Surrogate-model predictions

rhombohedral AlLaO₃ [R3̄c, No. 167], (B_Al–Ta_La) defect complex by ML-DFT-HSE06 (remark: shallow levels aren't counted) => (3−/2−) CTL above the VBM 5.32 eV
YF₃ [Pnma, No. 62], interstitial B diffusion, orthorhombic, q=-1 by ML-predicted DFT-r2SCAN => migration barrier 1.23 eV
diamond cubic Si [Fd-3m], O on Si's site next to Pd on Si's site by ML-estimated DFT-HSE06 (remark: shallow levels aren't counted) => (0/+) CTL above the VBM 0.44 eV
rutile SnO2 [P42/mnm], Sr on Sn's site next to a vacancy of Sn by estimated DFT-HSE06 => Eb for Sr_Sn²⁻ + V_Sn⁰ → (Sr_Sn-V_Sn)²⁻ (positive if bound) 1.72 eV
C [Fd3̄m, No. 227], (Al_C–Zn_C) defect complex by ML-estimated DFT-HSE06 => Eb for Al_C⁻ + Zn_C⁰ → (Al_C-Zn_C)⁻ (positive if bound) 2.96 eV
TiO2 [P42/mnm], Mo migration by the interstitial mechanism, rutile, charge +6 by ML-DFT-r2SCAN => migration barrier 1.27 eV
β-Si₃N₄, (Ga_Si–Sn_Si) defect complex by ML-predicted DFT-HSE06 => Eb for Ga_Si⁻ + Sn_Si⁰ → (Ga_Si-Sn_Si)⁻ (positive if bound) -0.09 eV
AlN, (Mn_Al–Si_Al) defect complex by estimated DFT-HSE06 => Eb for EF = Ev + Eg/2 (positive if bound) 0.67 eV
GaAs, (Mo_Ga–Y_Ga) defect complex by surrogate DFT-HSE06 => Eb for Mo_Ga⁻ + Y_Ga⁰ → (Mo_Ga-Y_Ga)⁻ (positive if bound) 0.1 eV
SnO [P4/nmm, No. 129], interstitial Si diffusion, tetragonal, q=0 by surrogate DFT-HSE06 => migration barrier 0.83 eV
ferroelectric orthorhombic HfO₂, (Fe_Hf–Ti_Hf) defect complex by surrogate DFT-HSE06 (remark: shallow levels aren't counted) => (−/0) CTL below the CBM 4.69 eV
2H-WS2 [P63/mmc], O on S's site next to interstitial W by ML-DFT-HSE06 => Eb for O_S⁰ + Wᵢ²⁺ → (O_S-Wᵢ)²⁺ (positive if bound) 0.19 eV